Machine-learning estimates, not calculations

formula & theory & remark & interfacial work of separation [J/m2] \\
\hline
Cmce KO(110) on Fm-3m Li2Te(110) & estimated r²SCAN+rVV10 & - & 0.93 \\
Im-3m V (110)/R-3 Ba2BiSbO6 (10-14) & estimated r²SCAN+rVV10 & this method failed a lab check: work of separation & 4.09 \\
Cmcm LaRh (010)/Pm-3m CsAu (110) & estimated r²SCAN+rVV10 & this method failed a lab check: work of separation & 0.87 \\
Pa-3 PdSb2 (111)/P6_3/mmc Zn (10-10) & estimated r²SCAN+rVV10 & - & 1.98 \\
Fd-3m C (100)/Pnma SrSnO3 (010) & estimated r²SCAN+rVV10 & - & 3.7 \\
I4/mmm SrGa4(101) on Pnma SrNbO3(010) & estimated r²SCAN+rVV10 & - & 1.41 \\
Fm-3m Rb2Te (111)/I-42d MgSiAs2 (100) & estimated r²SCAN+rVV10 & - & 0.76 \\
Pm-3m ZrIr3 (111)/Pnma PbBr2 (001) & estimated r²SCAN+rVV10 & this method failed a lab check: work of separation & 1.3 \\
Fm-3m Ag (111)/C2/c Ta6S (001) & estimated r²SCAN+rVV10 & - & 2.96 \\
Fd-3m LaMg2(111) on R-3m AgScO2(11-20) & estimated r²SCAN+rVV10 & this method failed a lab check: work of separation & 2.39 \\
F-43m BP (110)/Immm RbO (011) & estimated r²SCAN+rVV10 & - & 0.53 \\
Fm-3m SrF2 (111)/P-3m1 SrMg2Bi2 (0001) & estimated r²SCAN+rVV10 & - & 0.64 \\
Pm-3m RbAu (110)/Fm-3m MgSe (100) & estimated r²SCAN+rVV10 & - & 0.54 \\
Pm-3m LaZn (110)/I4/mmm KAgO (110) & estimated r²SCAN+rVV10 & this method failed a lab check: work of separation & 1.6 \\
Pnma ZrGe (110)/P4_2/nmc Zn3P2 (100) & estimated r²SCAN+rVV10 & this method failed a lab check: work of separation & 1.72 \\
P4_132 Nb3Al2C (110)/Fm-3m LaH2 (110) & estimated r²SCAN+rVV10 & - & 1.99 \\
Cmcm BaPd (010)/Fm-3m LiI (111) & estimated r²SCAN+rVV10 & this method failed a lab check: work of separation & 0.58 \\
I41/amd YSi2(101) on P-3m1 Pr2O2Se(01-11) & estimated r²SCAN+rVV10 & this method failed a lab check: work of separation & 1.34 \\
P6/mmm BaAg5 (0001)/Fm-3m Pb (100) & estimated r²SCAN+rVV10 & - & 1.28 \\
Fm-3m Ni (111)/P-3m1 TiTe2 (0001) & estimated r²SCAN+rVV10 & - & 1.62 \\
P6_3/mmc Ti (0001)/P4/mmm MnPd (001) & estimated r²SCAN+rVV10 & - & 4.4 \\
Fm-3m Pd (110)/I-4 ZnIn2Se4 (100) & estimated r²SCAN+rVV10 & this method failed a lab check: work of separation & 2.21 \\
Pm-3m TbMg (100)/Pm-3m TiRu (110) & estimated r²SCAN+rVV10 & - & 3.1 \\
I4_1/amd Mo2N (001)/Cmcm BaPd (010) & estimated r²SCAN+rVV10 & - & 1.21 \\
Fm-3m NaH (100)/P4_2/mnm MgF2 (100) & estimated r²SCAN+rVV10 & - & 0.29 \\
Pm-3n V3Sn (100)/Pnma SrRuO3 (010) & estimated r²SCAN+rVV10 & - & 4.45 \\
Pm-3n Nb3Pt(100) on I-42m NiSi3P4(100) & estimated r²SCAN+rVV10 & this method failed a lab check: work of separation & 3.97 \\
Fm-3m Ac(111) on P42/nmc Nb4O5(201) & estimated r²SCAN+rVV10 & - & 2.06 \\
Pm-3m K3OI (100)/Fm-3m BaO (100) & estimated r²SCAN+rVV10 & - & 0.87 \\
P6/mmm LaZn5 (0001)/R-3m B6As (0001) & estimated r²SCAN+rVV10 & this method failed a lab check: work of separation & 2.76 \\
Pm-3m Ni3Ge (100)/I-42d SiO2 (100) & estimated r²SCAN+rVV10 & this method failed a lab check: work of separation & 2.33 \\
Pm-3n V3Sb (110)/R-3m KYS2 (10-14) & estimated r²SCAN+rVV10 & this method failed a lab check: work of separation & 1.75 \\